Machine-learning estimates, not calculations

Compound; Method; Remark; Interfacial work of separation [J/m²]
Pd₃S (111) (Cmcm)/Lu (10-10) (P6₃/mmc); ML-estimated r2SCAN+rVV10; -; 4.57
Li₂Te (110) (Fm-3m)/Cu₂CdSnTe₄ (101) (I-42m); ML-estimated r2SCAN+rVV10; -; 0.55
SrGa₂Te₄ (110) (Cccm)/SrY₂O₄ (100) (Pnma); ML-estimated r2SCAN+rVV10; -; 1.09
AlInP₂ (100) (P-4m2) [zincblende (110)]/Y₆WO₁₂ (11-20) (R-3); ML-estimated r2SCAN+rVV10; -; 1.24
Nb (110) on top of ilmenite-type ZnTiO₃ (10−14); ML-estimated r2SCAN+rVV10; this method failed a lab check: a work of adhesion's change between two substrates; 2.7
Ir₃Si (001) (I4/mcm)/NiS (11-20) (R3m); ML-estimated r2SCAN+rVV10; -; 2.71
SiGe (110) (F-43m)/Bi₂SiO₅ (110) (Cmc2₁); ML-estimated r2SCAN+rVV10; -; 1.48
Fm-3m Fe3Al(100) on F-43m InP(110); ML-estimated r2SCAN+rVV10; this method failed a lab check: work of separation; 2.48
Y₂C (0001) (R-3m)/Nb₃Ge (111) (Pm-3n); ML-estimated r2SCAN+rVV10; -; 2.53
Pm-3m Pd3Sn(111) on Pnma GdScO3(110); ML-estimated r2SCAN+rVV10; this method failed a lab check: work of separation; 1.06
PtGe₂ (110) (Pnnm)/KSmS₂ (10-14) (R-3m); ML-estimated r2SCAN+rVV10; this method failed a lab check: work of separation; 0.68
Ni (001) on top of Mg-terminated aluminium diboride-type MgB₂ (0001); ML-estimated r2SCAN+rVV10; this method has passed no lab check, and failed one on pairs that react; 3.54
CuAu (001) (P4/mmm)/CoSn₂ (110) (I4/mcm); ML-estimated r2SCAN+rVV10; -; 2.71
Ru (0001) (P6₃/mmc)/NbTe₂ (20-1) (C2/m); ML-estimated r2SCAN+rVV10; -; 2.06
Cu₂WS₄ (001) (I-42m)/Sr₂Sn (001) (Pnma); ML-estimated r2SCAN+rVV10; -; 0.75
YSi₂ (001) (I4₁/amd)/VIr₃ (111) (Pm-3m); ML-estimated r2SCAN+rVV10; -; 3.97
Mo₅Si₃ (110) (I4/mcm)/Pt₃Ge₂ (100) (Pnma); ML-estimated r2SCAN+rVV10; -; 4.02
CoSi₂ (110) (Fm-3m)/LaGa₂ (0001) (P6/mmm); ML-estimated r2SCAN+rVV10; -; 3
PrB₆ (111) (Pm-3m)/Na₂O (111) (Fm-3m); ML-estimated r2SCAN+rVV10; this method failed a lab check: work of separation; 0.69
Rh (100) (Fm-3m)/IrO₂ (101) (P4₂/mnm); ML-estimated r2SCAN+rVV10; -; 3.4
Sr₂Ge (100) (Pnma)/ThSiO₄ (110) (I4₁/amd); ML-estimated r2SCAN+rVV10; -; 0.93
P42/mnm IrO2(110) on Im-3m K(110); ML-estimated r2SCAN+rVV10; -; 1.87
WC (11-20) (P-6m2)/SiO₂ (001) (P4₁2₁2); ML-estimated r2SCAN+rVV10; this method failed a lab check: work of separation; 2.5
Pt₅Se₄ (001) (P2₁/c)/Ca₃AsN (100) (Pnma); ML-estimated r2SCAN+rVV10; this method failed a lab check: work of separation; 1.53